A fitted model's guesses for known or invented materials.

formula; space group; case; theory; E_surf [J m⁻²]
Sc2TcIn; Fm-3m; (331) surface; ML-r2SCAN+rVV10; 1.72
YbCl3; R-3c; (10-17) surface; ML-r²SCAN; 0.20
SbPaO4; P21/c, no. 14; (001) surface; ML-r²SCAN; 0.28
FeV3(AsO4)6; R3; (10-11) surface; ML-r2SCAN+U; 0.77
Os3Sc2Er; Cm, no. 8; (201) surface; ML-r²SCAN; 1.89
Ga2TiO5; C2/m; (20-3) surface; ML-r2SCAN+rVV10; 1.05
Ga8Co2Mn; Cmmm, no. 65; (911) surface; ML-GGA-PBEsol; 1.31
Rh3Mo9C4; P63/mmc, no. 194; (21-30) surface; ML-r²SCAN; 2.89